# Machine-learning estimates for possibly hypothetical materials

| Compound | Symmetry | Case | Theory | Remark | Transition level above valence band (0/-1) [eV] |
|---|---|---|---|---|---|
| Ba2Y2S5 | Cmcm | S on Ba's site | ML-HSE06 | further charges may be stable | 1.3 |
| Rb3LuNb2O8 | P-3m1 | V_{Rb} | ML-HSE06 | further charges may be stable | 0.7 |
| Ca4Fe2Si2O11 | C2 | V_{Ca} | ML-HSE06 | further charges may be stable | 0.7 |
| Bi5O7(NO3) | P2_1/c | V_{Bi} | ML-r2SCAN with HSE06 band edges | further charges may be stable | 1.5 |
| Cu2BaSiSe4 | Pmn2_1 | K_{Ba} | ML-HSE06 | further charges may be stable | 0.0 |
| Hg2BeTe3 | Cmc21 | N on Te's site | ML-r2SCAN+rVV10 with HSE06 band edges | further charges may be stable | 0.0 |
| KNaLiP7 | Pbca | V_{P} | ML-r2SCAN with HSE06 band edges | further charges may be stable | 1.5 |
| Pb(OH)I | Pnma | Nb on O's site | ML-r2SCAN with HSE06 band edges | further charges may be stable | 2.4 |
| CdAlSbTe | R3m | Zn_{Al} | ML-HSE06 | further charges may be stable | 0.0 |
| CsAgGeF6 | P312 | Li_{Ag} | ML-r2SCAN with HSE06 band edges | further charges may be stable | 4.8 |
| Ag2BeSiS4 | I-42m | V_{Be} | ML-r2SCAN+rVV10 with HSE06 band edges | further charges may be stable | 0.4 |
| Sr2Zn5Cd3As5F5 | P222 | V_{Cd} | ML-HSE06 | further charges may be stable | 0.0 |
| Be2Si2NP3 | C2 | O on P's site | ML-HSE06 | further charges may be stable | 1.7 |
| ordered MoSe0.5S1.5 | P3m1 | Nb_{Mo} | ML-r2SCAN+rVV10 with HSE06 band edges | further charges may be stable | 0.1 |
| Sc2W3O12 | Pbcn | N on O's site | ML-HSE06 | further charges may be stable | 2.6 |
| Zn3P2S8 | I-4m2 | P_{S} | ML-r2SCAN with HSE06 band edges | further charges may be stable | 1.6 |